However they are worded, all statements below give machine-learned estimates of the named method's results, not calculations or measurements. Some random noise has been added.

ML-r2SCAN meta-GGA predicts the dopant segregation energy (best interface site relative to the semiconductor interior, negative if the interface is preferred) for an interstitial B atom at the interface of amorphous Ge0.1Si0.9O2 on Si(001) (remark: an idealized interface; a learned potential made the glass) to be -2.4 eV.
In ML-HSE06 hybrid DFT, the complex binding energy (isolated defects minus complex) for neutral defects associated with N_O–Sn_In in monoclinic IGZO (P2/m, alloy in an ordered configuration) is about 1.9 eV.
For reference, the ML-HSE06 hybrid DFT binding energy of the complex for neutral defects (energy cost of separating the pair) for a Zn interstitial paired with an O monovacancy (Znᵢ–V_O) in hafnon (hafnium(IV) silicate) is about 3.2 eV.
According to ML-HSE06 hybrid DFT, the binding energy E_b (positive means attraction) for neutral pair from neutral constituents for the B-Zn pair (B_Ga–Zn_Ga) in GaP (gallium phosphide) equals 0.87 eV.
The binding energy E$_b$ (neutral pair from neutral constituents, > 0 is attractive) obtained with ML-HSE06 hybrid DFT for interstitial Mo next to Pd at an interstitial site in 2H-molybdenum disulphide (No. 194) is about 1.0 eV.
We consider Ge substituting for Si at the junction of Rh2Sb (relaxed from COD 7222905) and Si(110) (remark: an idealized interface), for which the ML-r2SCAN meta-GGA segregation energy (minimum dopant energy over interface sites minus its energy within the semiconductor) is about -0.20 eV.
For the binding energy (positive if they attract) (between neutral defects) for P on the O site next to Au in an interstitial position (P<sub>O</sub>–Au<sub>i</sub>) in cubic Sc<sub>2</sub>O<sub>3</sub>, the ML-HSE06 hybrid DFT value is 1.6 eV.
